Machine-learning estimates, not calculations

surrogate HSE06 run on wurtzite GaN, nearest-neighbour configuration of an interstitial Mn atom and Re at a site normally held by Ga (remark: shallow levels aren't counted) finished: +5/+4 level relative to the VBM = 0.21 eV